Task: estimate the ML-DFT-r2SCAN result for ScF2 (space group P42/mnm).
Answer: predicted VBM–CBM gap 0.00 eV